Estimated by a model fitted to DFT

Within ML-estimated r²SCAN+rVV10, Pm-3m TbMg(111) on Pm-3m VIr3(110) is found to have an interfacial work of separation of 4.19 J/m^2.
Within ML-estimated r²SCAN+rVV10, I4/mmm Pa(110) on Pm-3m TiIr3(100) is found to have an interfacial work of separation of 6.28 J/m^2.
P4/nmm BaHCl(001) on Fm-3m NaF(100) was studied in ML-estimated r²SCAN+rVV10, where its interfacial work of separation equals 0.33 J/m^2.
Within ML-estimated r²SCAN+rVV10, the Nb5Se4(100)/Co2MnSi(111) interface is found to have an interfacial work of separation of 1.91 J/m^2.